Machine-learning estimates, not calculations

C2/m MnPS3(001) on F-43m CdS(110) by ML-estimated r2SCAN+rVV10 → interfacial work of separation 0.22 J m-2
rhombohedral LiRhO₂(0001)/rhombohedral MgAl₂Se₄(0001) junction by ML-estimated r2SCAN+rVV10 → interfacial work of separation 0.36 J m-2
Cmcm CaAg(111) on Fm-3m LaP(100) by ML-estimated r2SCAN+rVV10 (remark: this method failed a lab check: work of separation) → interfacial work of separation 1.1 J m-2
orthorhombic MgSiN₂(010)/scheelite CaWO₄(001) junction by ML-estimated r2SCAN+rVV10 → interfacial work of separation 2.05 J m-2
WC-type MoP(0001)/orthorhombic Cu₂GeTe₃(121) junction by ML-estimated r2SCAN+rVV10 → interfacial work of separation 3.01 J m-2
orthorhombic IrSi(101)/tetragonal Hf₂Ge(101) junction by ML-estimated r2SCAN+rVV10 → interfacial work of separation 3.6 J m-2
hexagonal Zr₅Al₃C(101̄0)/fcc Ag(111) junction by ML-estimated r2SCAN+rVV10 → interfacial work of separation 2.51 J m-2
cubic Cu₃Au(110)/trigonal BeF₂(101̄1) junction by ML-estimated r2SCAN+rVV10 (remark: this method failed a lab check: work of separation) → interfacial work of separation 0.62 J m-2
Fm-3m HoS(100) on Fm-3m K2O(111) by ML-estimated r2SCAN+rVV10 (remark: this method failed a lab check: work of separation) → interfacial work of separation 0.64 J m-2
bcc Mo(100)/hexagonal Pd₂Si(0001) junction by ML-estimated r2SCAN+rVV10 → interfacial work of separation 4.32 J m-2
TiSi₂(010) [Cmcm]/trigonal SrZn₂As₂(0001) junction by ML-estimated r2SCAN+rVV10 (remark: this method failed a lab check: work of separation) → interfacial work of separation 2.05 J m-2
cubic Ca(111)/cubic DyH₂(110) junction by ML-estimated r2SCAN+rVV10 → interfacial work of separation 1.02 J m-2
Fm-3m ScSe(100) on I-42m Cu2CdGeSe4(001) by ML-estimated r2SCAN+rVV10 (remark: this method failed a lab check: work of separation) → interfacial work of separation 0.57 J m-2
Pm-3n V3Ge(110) on Pnma LaInO3(100) by ML-estimated r2SCAN+rVV10 (remark: this method failed a lab check: work of separation) → interfacial work of separation 3.13 J m-2
tetragonal KInTe₂(211)/tetragonal MgF₂(110) junction by ML-estimated r2SCAN+rVV10 → interfacial work of separation 0.51 J m-2
B2 YAg(100)/orthorhombic InGaN₂(100) [wurtzite (11-20)] junction by ML-estimated r2SCAN+rVV10 (remark: this method failed a lab check: work of separation) → interfacial work of separation 3.26 J m-2
Cmcm YGe3(010) on I4/mmm Sr2TiO4(001) by ML-estimated r2SCAN+rVV10 (remark: this method failed a lab check: work of separation) → interfacial work of separation 2.21 J m-2
tetragonal CuAu(101)/CsCl-type NdHg(110) junction by ML-estimated r2SCAN+rVV10 → interfacial work of separation 2.3 J m-2
cubic Mg₂Sn(111)/rhombohedral Bi₂Te₂Se(0001) junction by ML-estimated r2SCAN+rVV10 → interfacial work of separation 0.45 J m-2
Cmcm CrB(010) on Fd-3m Si(100) by ML-estimated r2SCAN+rVV10 (remark: this method failed a lab check: work of separation) → interfacial work of separation 3.68 J m-2
Fm-3m Mg2Ge(110) on Fm-3m KF(100) by ML-estimated r2SCAN+rVV10 → interfacial work of separation 0.55 J m-2
cubic LaMg(110)/hexagonal Ti₂AlC(0001) junction by ML-estimated r2SCAN+rVV10 → interfacial work of separation 2.62 J m-2
kagome CoSn(0001)/cubic HfW₂(111) junction by ML-estimated r2SCAN+rVV10 → interfacial work of separation 5.36 J m-2
hexagonal MoTe₂(0001)/tetragonal Ag₂BaGeS₄(100) junction by ML-estimated r2SCAN+rVV10 → interfacial work of separation 0.26 J m-2